Estimates from a network trained on simulations for real and hypothetical materials:

| crystal | symmetry | functional | difference between the lowest direct and fundamental band gaps (E_dir − E_g) in DD-r2SCANH [eV] |
|---|---|---|---|
| LiN3·H2O | P6_3/mcm, no. 193 | ML-DD-r2SCANH with spin-orbit coupling | 0.045 |
| SrBe2As2 | P-3m1, no. 164 | ML-DD-r2SCANH with spin-orbit coupling | 0.792 |
| KInI4 | P2_1/c, no. 14 | ML-DD-r2SCANH with spin-orbit coupling | 0.003 |
| Ba5Sb2Te2 | Cc | ML-DD-r2SCANH with spin-orbit coupling | 0.004 |
| KYb2AmBr2Cl4 | P3m1, no. 156 | ML-DD-r2SCANH with spin-orbit coupling | 0.024 |
| NaMgAlP2 | I-4, no. 82 | ML-DD-r2SCANH | 0.064 |
| AgP3 | I-42d, no. 122 | ML-DD-r2SCANH with spin-orbit coupling | 0.130 |
| PtHfS4 | P2/m | ML-DD-r2SCANH with spin-orbit coupling | 0.193 |
| ZnS2O5 | C2/c, no. 15 | ML-DD-r2SCANH with spin-orbit coupling | 0.086 |
| K2Sc3Nb2CuO11 | Cmcm | ML-DD-r2SCANH with spin-orbit coupling | 0.023 |
| Fr2GeAsSe4 | C2, no. 5 | ML-DD-r2SCANH with spin-orbit coupling | 0.129 |
| GeTa2O6 | Cc | ML-DD-r2SCANH with spin-orbit coupling | 0.037 |
| BaAl2Te4 | Cccm, no. 66 | ML-DD-r2SCANH with spin-orbit coupling | 0.149 |
| BaYO3 | P3121 | ML-DD-r2SCANH with spin-orbit coupling | 0.049 |
| RbNbO3 | R3c | ML-DD-r2SCANH with spin-orbit coupling | 0.207 |
| MgZn3Ga2Te4S3 | I-42m, no. 121 | ML-DD-r2SCANH with spin-orbit coupling | 0.004 |
| potassium lutetium double tungstate (KLuW2O8) | P2/c, no. 13 | ML-DD-r2SCANH with spin-orbit coupling | 0.048 |
| KTlCl4 | P2_12_12_1, no. 19 | ML-DD-r2SCANH with spin-orbit coupling | 0.000 |
| NaInH4 | Pnma | ML-DD-r2SCANH with spin-orbit coupling | 0.104 |
| Al2WO6 | Pnma, no. 62 | ML-DD-r2SCANH with spin-orbit coupling | 0.025 |
| Cs3KF4 | Cmmm, no. 65 | ML-DD-r2SCANH with spin-orbit coupling | 0.011 |
| P3SiO8 | I-42m, no. 121 | ML-DD-r2SCANH with spin-orbit coupling | 0.071 |
| BaPb2TeSe2 | P-3m1, no. 164 | ML-DD-r2SCANH with spin-orbit coupling | 0.007 |
| NaAlO2 | Fd-3m | ML-DD-r2SCANH with spin-orbit coupling | 0.001 |